Estimates, from a fitted model

Sr$_3$Sn$_{1.2}$Bi$_{1.8}$Se$_8$ has an ML-estimated energy gap of 1.1 eV.
SnReO4 has an ML-estimated modulus of compression of 193 gigapascals.